crystal & theory & remark & work of separation [J/m²] \\
\hline
Zr(0001)/NaTaO3(010) & ML-r2SCAN+rVV10 & this method failed a lab check & 1.4 \\
Ta(110)/Si-terminated Ti3SiC2(0001) & ML-r2SCAN+rVV10 & this method failed a lab check & 5.0 \\
RuAl(110) on Pd2Si(11−21) (Fe2P structure) & ML-r2SCAN+rVV10 & this method failed a lab check & 3.6 \\
Ca(111)/TiO2-terminated SrTiO3(001) & ML-r2SCAN+rVV10 & this method failed a lab check & 2.4 \\
Ni(111)/4H-type SiC(11−20) & ML-r2SCAN+rVV10 & this method failed a lab check & 3.4 \\
Pt(001)/Hf-terminated HfB2(0001) & ML-r2SCAN+rVV10 & this method failed a lab check & 6.3 \\
Sc(0001)/Zr-terminated ZrB2(0001) & ML-r2SCAN+rVV10 & this method failed a lab check & 3.3 \\
Fe(110)/LaScO3(001) & ML-r2SCAN+rVV10 & this method failed a lab check & 1.8 \\
Ta(110)/Ta-terminated tungsten carbide-type TaN(0001) & ML-r2SCAN+rVV10 & this method failed a lab check & 5.8 \\
Al3Sc(111)/CaO(001) & ML-r2SCAN+rVV10 & this method failed a lab check & 0.9 \\
In(101)/Y2SiO5(−111) & ML-r2SCAN+rVV10 & this method failed a lab check & 0.7 \\
Sb(0001)/NiSi2(110) & ML-r2SCAN+rVV10 & this method failed a lab check & 0.7 \\
CoAl(110)/MoC(10−11) & ML-r2SCAN+rVV10 & this method failed a lab check & 3.6 \\
Ni(001)/V-terminated VB2(0001) & ML-r2SCAN+rVV10 & this method failed a lab check & 5.7 \\
Mo(110)/MgWO4(−111) & ML-r2SCAN+rVV10 & this method failed a lab check & 1.7 \\
TiN(001)/MgSiN2(100) & ML-r2SCAN+rVV10 & this method failed a lab check & 1.6 \\
Ag(111)/MgSiN2(100) & ML-r2SCAN+rVV10 & this method failed a lab check & 1.3 \\
Pd(111) on B-ended MgB2(10−14) (aluminium diboride structure) & ML-r2SCAN+rVV10 & this method failed a lab check & 3.4 \\
Pb(111)/LiCl(110) & ML-r2SCAN+rVV10 & this method failed a lab check & 0.3 \\
Nb(110)/NiSi2(110) & ML-r2SCAN+rVV10 & this method failed a lab check & 4.0 \\
Al(111)/AlF3(11−20) & ML-r2SCAN+rVV10 & this method failed a lab check & 0.2 \\
Re(0001)/Sn-terminated Zr2SnC(0001) & ML-r2SCAN+rVV10 & this method failed a lab check & 3.4 \\
Sc(0001)/KBr(110) & ML-r2SCAN+rVV10 & this method failed a lab check & 0.6 \\
Sr(001)/Ti-terminated Ti3SiC2(0001) & ML-r2SCAN+rVV10 & this method failed a lab check & 1.8 \\
Co(0001)/Ti5Si3(10−10) & ML-r2SCAN+rVV10 & this method failed a lab check & 4.2 \\
Ga(010)/WO2(111) & ML-r2SCAN+rVV10 & this method failed a lab check & 1.4 \\
Re(0001)/YAlO3(001) & ML-r2SCAN+rVV10 & this method failed a lab check & 1.7 \\
Ba(110) on YOF(0001) (rhombohedral oxyfluoride structure) & ML-r2SCAN+rVV10 & this method failed a lab check & 0.4 \\
Ir(111) on O-ended PtCoO2(0001) (delafossite structure) & ML-r2SCAN+rVV10 & this method failed a lab check & 3.0 \\
Mo(110) on Sc-ended ScB2(0001) (aluminium diboride structure) & ML-r2SCAN+rVV10 & this method failed a lab check & 3.9 \\
Pd(001)/Mo2C(101) & ML-r2SCAN+rVV10 & this method failed a lab check & 4.1 \\
In(101)/corundum-type Ga2O3(0001) & ML-r2SCAN+rVV10 & this method failed a lab check & 0.9 \\